Approximate values: calculated results with some random noise added.

If you need the pairing energy (Fermi energy at the valence band edge, positive means attraction) for a complex of a Cd atom occupying a Ga lattice site and a Fe atom occupying a Ga lattice site in gallium mononitride, approximate HSE gives 0.42 eV.
The approximate r²SCAN+rVV10 with HSE06 band edges data give the valence band step from Sr$_2$In$_2$O$_5$ to InP for F-43m InP(100) on Ima2 Sr2In2O5(100) as about -0.1 eV.
The approximate r²SCAN+rVV10 value of the unrelaxed work of adhesion for Mo(100)/monolayer Bi$_2$Se$_3$ (remark: the sheet didn't stay whole) is 4.95 J/m^2.
At the approximate HSE level, the pairing energy (neutral defects, positive means attraction) for a complex of a Hf atom occupying a Si lattice site and a Hf atom occupying a Si lattice site in β-trisilicon tetranitride is -0.1 eV.
According to approximate r²SCAN, the interfacial segregation energy (Ge bulk reference) for Ga in place of Ge or Si at the interface of Ge on Si(111) (1.95×10¹⁴ per cm²) equals 0.0 eV.
The short answer is that the approximate HSE pairing energy ((Hf$_{\mathrm{Zr}}$–O$_{\mathrm{i}}$) (q = 0) from Hf$_{\mathrm{Zr}}$ (q = 0) + O$_{\mathrm{i}}$ (q = 0), positive means attraction) for a complex of a Hf atom occupying a Zr lattice site and the O self-interstitial in baddeleyite (zirconium oxide) is 0.24 eV.
As for the Ga$_{0.125}$Al$_{0.875}$As–GaAs heterointerface, strained to GaAs (001), the conduction band step from Al$_{0.875}$Ga$_{0.125}$As to GaAs with approximate HSE06+SOC comes out at about -0.3 eV.
Going by approximate r²SCAN, the minimum computed energy of the pair at 3.86 Å relative to the pair at its shortest separation (total charge +1) for F on O's site next to La on Al's site in alpha-Al2O3 (R-3c) should be 0.3 eV.
For the migration barrier for 3D percolation of interstitial B diffusion in gallium monoarsenide (charge state -1), approximate r²SCAN yields about 0.9 eV.
Question: For Sb incorporated on Ge or Si sites at the boundary between the Si$_{0.5}$Ge$_{0.5}$ layer and the underlying Si(110) (incorporated dose: 0.6x10^14 at/cm2) (remark: the alloy is an ordered stand-in), what is the interfacial segregation energy (Si bulk reference) in approximate r²SCAN? Answer: about 0.1 eV.
For the LaIn$_{0.5}$Al$_{0.5}$O$_3$–SrTi$_{0.75}$Sn$_{0.25}$O$_3$ heterointerface, strained to LaAl$_{0.5}$In$_{0.5}$O$_3$ (001) (remark: this method failed a lab check: barrier for electrons), we find the approximate dielectric-dependent hybrid+SOC conduction band step from LaAl$_{0.5}$In$_{0.5}$O$_3$ to SrSn$_{0.25}$Ti$_{0.75}$O$_3$ to be -2.45 eV.
At the approximate HSE06+SOC level, the valence band step from In$_{0.1875}$Al$_{0.8125}$Sb to In$_{0.6875}$Ga$_{0.3125}$As$_{0.5}$Sb$_{0.5}$ for the In$_{0.6875}$Ga$_{0.3125}$As$_{0.5}$Sb$_{0.5}$–Al$_{0.8125}$In$_{0.1875}$Sb heterointerface, strained to In$_{0.1875}$Al$_{0.8125}$Sb (001) is 0.10 eV.
Turning to the Mg$_{0.6875}$Zn$_{0.3125}$Se–Cd$_{0.5625}$Zn$_{0.4375}$Se heterointerface, strained to InP (001), the approximate HSE06+SOC valence band step from Zn$_{0.4375}$Cd$_{0.5625}$Se to Zn$_{0.3125}$Mg$_{0.6875}$Se amounts to -0.6 eV.
In this work, the segregation energy E$_{seg}$ from the In$_{0.5}$Ga$_{0.5}$P interior for Si in place of Al, Ga or In at the interface of In0.5Al0.5P on In0.5Ga0.5P(001) (1.55×10¹⁴ per cm²) at the approximate r²SCAN level is about 0.0 eV.
Entry for a TbN(100)/SrGd$_2$O$_4$(001) junction (remark: 4f levels left out): approximate r²SCAN+rVV10 with HSE06 band edges valence band step from SrGd$_2$O$_4$ to TbN = about 1.8 eV.
